Surrogate-model predictions

formula; space group; system; functional; remark; result
Ni1 Si1; #62; migration of the Cd(Si)–V(Si) pair, orthorhombic; estimated r²SCAN; -; migration barrier 1.87 eV
zinc blende ZnS; -; carbon–arsenic complex (C(S)–As(Zn)); ML-estimated HSE06; shallow levels aren't counted; acceptor ionization energy (0/1-) 1.23 eV
anatase TiO2; -; silicon–magnesium complex (Si(Ti)–Mg(Ti)); ML-predicted HSE06; -; complex binding energy for (Mg(Ti)-Si(Ti)) (q = +1) from Mg(Ti) (q = +1) + Si(Ti) (q = 0) (positive means attraction) 0.64 eV
2H-WS2; -; chromium–selenium complex (Cr(i)–Se(S)); estimated HSE06; shallow levels aren't counted; charge-state transition level (2+/1+) referenced to the VBM 0.62 eV
4H-SiC; -; phosphorus–aluminum complex (P(Si)–Al(C)); ML-HSE06; shallow levels aren't counted; donor ionization energy (1+/0) 2.24 eV
β-Ga2O3; #12; iron–zinc complex (Fe(i)–Zn(Ga)); surrogate HSE06; shallow levels aren't counted; charge-state transition level (2+/1+) referenced to the VBM 0.34 eV
HfZrO4; Pc; P on Hf's site next to interstitial O, an ordered alloy; estimated HSE06; -; complex binding energy for (P(Hf)-O(i)) (q = -5) from P(Hf) (q = -3) + O(i) (q = -2) (positive means attraction) 0.1 eV
zinc blende CdTe; #216; chlorine–bromine complex (Cl(Te)–Br(Te)); estimated HSE06; -; complex binding energy for Fermi energy at mid-gap (positive means attraction) -0.1 eV
O3 Sr1 Ti1; #140; migration of the nickel interstitial, tetragonal, q=+2; ML-predicted r²SCAN; -; migration barrier 1.42 eV
sinoite (Si2N2O); -; cobalt–vacancy complex (Co(i)–V(N)); ML-HSE06; -; complex binding energy for (V(N)-Co(i)) (q = 0) from V(N) (q = -1) + Co(i) (q = +1) (positive means attraction) 2.9 eV
hexagonal La2O3; -; nitrogen–beryllium complex (N(O)–Be(La)); estimated HSE06; -; complex binding energy for (Be(La)-N(O)) (q = -3) from Be(La) (q = -2) + N(O) (q = -1) (positive means attraction) 0 eV
cubic GaP; -; titanium–silicon complex (Ti(Ga)–Si(P)); estimated HSE06; -; complex binding energy for Fermi energy at the conduction band edge (positive means attraction) -0.26 eV